Rough figures, taken from calculations and perturbed at random

* monoclinic HfO2 in P21/c, substitutional Lu impurity at the Hf site: approximate HSE06 transition level above valence band (+1/0) 0.32 eV